crystal & symmetry & method & remark & result \\
\hline
a-Si-Ta-O-N (cation ratio Si:Ta = 58:42, N/(N+O) = 0.36) & - & ML-DFT-r2SCAN & a learned potential made the glass & formation energy -2.14 eV/atom \\
In3Al13S21 & Cm & ML-DFT-HSE06 & - & estimated band gap 3.52 eV \\
a-SnSe (atomic ratio Sn:Se = 25:75) & - & ML-DFT-r2SCAN & a learned potential made the glass & static dielectric constant 12.8 \\
Y$_2$HfTl$_6$In$_2$Br$_{18}$ & No. 146 & ML-r2SCAN+rVV10 & - & electron effective mass 3.4 m_e \\
a-Ni–As–Se (11 at.% Ni, 62 at.% As and 27 at.% Se) & - & ML-r2SCAN+D3 & a learned potential made the glass & estimated gap without tail states 1.41 eV \\
Ta$_{16}$Ti$_4$Al$_8$W$_8$Au$_9$ & No. 139 & ML-DFT-r2SCAN & - & plasma frequency 2.92 eV \\
Sr$_2$SiIr$_3$Pt$_2$ & No. 9 & ML-DFT-r2SCAN & - & shear modulus 57 GPa \\
GaAsSb (Sb fraction 0.4375)/Zn$_{0.6875}$Mg$_{0.3125}$Se$_{0.625}$Te$_{0.375}$ grown on InP(001) & - & ML-HSE06 + spin-orbit coupling & this method failed a lab check & hole barrier from the first layer into the second 1.01 eV \\